Neural-network predictions for materials that may not exist.

[ML-HSE06 with spin–orbit coupling] Al0.625Ga0.375As0.4375P0.5625/GaSb0.125P0.875 heterojunction, (110) orientation, at the in-plane lattice constant of GaAs: predicted bandgap of Al0.625Ga0.375As0.4375P0.5625 = 1.96 eV